Output of a DFT surrogate.

Cu2CoSiSSe3 (Cm), point defect V_Si, defect formation energy minimized over growth conditions | ML-r2SCAN with HSE06 band edges (remark: further charges may be stable) | formation energy (charge +2, Fermi level at VBM) 2.35 eV
LiBeP (P4/nmm), Fe on Li's site, in the growth that favours it most | ML-r2SCAN with HSE06 band edges (remark: further charges may be stable) | formation energy (charge +2, Fermi level at VBM) 0.62 eV
magnesium titanate (MgTiO3) (R3c), point defect V_Mg, defect formation energy minimized over growth conditions | ML-r2SCAN with HSE06 band edges (remark: further charges may be stable) | formation energy (charge +2, Fermi level at VBM) 1.64 eV
Sr2Zr7O16 (R-3), point defect N_O, defect formation energy minimized over growth conditions | ML-r2SCAN with HSE06 band edges (remark: further charges may be stable) | formation energy (charge +2, Fermi level at VBM) -1.68 eV
CsY3F10 (Fm-3m), point defect Y_i, defect formation energy minimized over growth conditions | ML-r2SCAN with HSE06 band edges (remark: further charges may be stable) | formation energy (charge +2, Fermi level at VBM) -8.22 eV
KZrS2F (P21/m), Zr on K's site, in the growth that favours it most | ML-r2SCAN with HSE06 band edges (remark: further charges may be stable) | formation energy (charge +2, Fermi level at VBM) -2.34 eV
ZnBeSe2 (Cm), Se on Zn's site, in the growth that favours it most | ML-r2SCAN with HSE06 band edges (remark: further charges may be stable) | formation energy (charge +2, Fermi level at VBM) 1.17 eV
Ba2Al2Se5 (P21/c), point defect V_Se, defect formation energy minimized over growth conditions | ML-r2SCAN+rVV10 with HSE06 band edges (remark: further charges may be stable) | formation energy (charge +2, Fermi level at VBM) -1.72 eV
Cu2InAlS4 (I-42m), point defect Fe_Cu, defect formation energy minimized over growth conditions | ML-r2SCAN with HSE06 band edges (remark: further charges may be stable) | formation energy (charge +2, Fermi level at VBM) -0.22 eV
strontium orthotellurate (Sr3TeO6) (P3221), point defect V_Te, defect formation energy minimized over growth conditions | ML-r2SCAN with HSE06 band edges (remark: further charges may be stable) | formation energy (charge +2, Fermi level at VBM) 4.23 eV
HoTaO4 (C2/c), Mg on Ho's site, in the growth that favours it most | ML-r2SCAN with HSE06 band edges (remark: further charges may be stable) | formation energy (charge +2, Fermi level at VBM) 0.96 eV
magnesium telluride (MgTe) (F-43m), point defect Te_i, defect formation energy minimized over growth conditions | ML-r2SCAN+rVV10 with HSE06 band edges (remark: further charges may be stable) | formation energy (charge +2, Fermi level at VBM) 0.71 eV
CaMgGe2O6 (C2/c), vanadium at the Mg position, defect formation energy minimized over growth conditions | ML-r2SCAN with HSE06 band edges (remark: further charges may be stable) | formation energy (charge +2, Fermi level at VBM) -4.95 eV
ilmenite-type calcium stannate, point defect Cr_Sn, defect formation energy minimized over growth conditions | ML-r2SCAN with HSE06 band edges (remark: further charges may be stable) | formation energy (charge +2, Fermi level at VBM) -2.29 eV
ordered Ga1.75Al0.25O3 (P-1), point defect Hg_Ga, defect formation energy minimized over growth conditions | ML-r2SCAN with HSE06 band edges (remark: further charges may be stable) | formation energy (charge +2, Fermi level at VBM) 1.71 eV
Li2Al2Te3Se (C2), Se vacancy, in the growth that favours it most | ML-r2SCAN+rVV10 with HSE06 band edges (remark: further charges may be stable) | formation energy (charge +2, Fermi level at VBM) -0.15 eV
Al2GeTe (I-42d), point defect V_Te, defect formation energy minimized over growth conditions | ML-r2SCAN+rVV10 with HSE06 band edges (remark: further charges may be stable) | formation energy (charge +2, Fermi level at VBM) 2.03 eV
Sr2YTaO6 (P21/c), Ti on Ta's site, in the growth that favours it most | ML-r2SCAN with HSE06 band edges (remark: further charges may be stable) | formation energy (charge +2, Fermi level at VBM) -0.45 eV
BaBi2HfO6 (Cmcm), C on O's site, in the growth that favours it most | ML-r2SCAN with HSE06 band edges (remark: further charges may be stable) | formation energy (charge +2, Fermi level at VBM) 1.84 eV
C8H11N9O5 (P21/m), point defect V_C, defect formation energy minimized over growth conditions | ML-r2SCAN with HSE06 band edges (remark: further charges may be stable) | formation energy (charge +2, Fermi level at VBM) 1.36 eV
Hf2FePdSb2 (I-42d), point defect V_Hf, defect formation energy minimized over growth conditions | ML-r2SCAN with HSE06 band edges (remark: further charges may be stable) | formation energy (charge +2, Fermi level at VBM) 2.04 eV
Sr2YSbO6 (Fm-3m), point defect Co_Sb, defect formation energy minimized over growth conditions | ML-r2SCAN with HSE06 band edges (remark: further charges may be stable) | formation energy (charge +2, Fermi level at VBM) 0.60 eV
silicon (Si) (Fd-3m), point defect Cu_i, defect formation energy minimized over growth conditions | ML-r2SCAN with HSE06 band edges (remark: further charges may be stable) | formation energy (charge +2, Fermi level at VBM) 1.41 eV
Ba3(BO3)P (P63/mmc), point defect N_P, defect formation energy minimized over growth conditions | ML-r2SCAN with HSE06 band edges (remark: further charges may be stable) | formation energy (charge +2, Fermi level at VBM) 1.55 eV
ordered Hg0.25Cd0.75Se (Pmn21), point defect N_Se, defect formation energy minimized over growth conditions | ML-r2SCAN+rVV10 with HSE06 band edges (remark: further charges may be stable) | formation energy (charge +2, Fermi level at VBM) 4.23 eV
MgSiSb2 (I-42d), Sb on Si's site, in the growth that favours it most | ML-r2SCAN+rVV10 with HSE06 band edges (remark: further charges may be stable) | formation energy (charge +2, Fermi level at VBM) 0.61 eV
Ga3InSb4 (P-43m), In vacancy, in the growth that favours it most | ML-r2SCAN with HSE06 band edges (remark: further charges may be stable) | formation energy (charge +2, Fermi level at VBM) 2.67 eV
SrS (Fm-3m), P on S's site, in the growth that favours it most | ML-r2SCAN+rVV10 with HSE06 band edges (remark: further charges may be stable) | formation energy (charge +2, Fermi level at VBM) 0.27 eV
YBiS3 (P21/m), point defect Mg_Y, defect formation energy minimized over growth conditions | ML-r2SCAN+rVV10 with HSE06 band edges (remark: further charges may be stable) | formation energy (charge +2, Fermi level at VBM) 0.84 eV
In2GaF5 (C2/c), point defect Ga_i, defect formation energy minimized over growth conditions | ML-r2SCAN+rVV10 with HSE06 band edges (remark: further charges may be stable) | formation energy (charge +2, Fermi level at VBM) -0.91 eV
LaY7O12 (C2/c), N on O's site, in the growth that favours it most | ML-r2SCAN with HSE06 band edges (remark: further charges may be stable) | formation energy (charge +2, Fermi level at VBM) -1.21 eV
lutetium tantalate (LuTaO4) (C2/c), point defect P_O, defect formation energy minimized over growth conditions | ML-r2SCAN with HSE06 band edges (remark: further charges may be stable) | formation energy (charge +2, Fermi level at VBM) -1.55 eV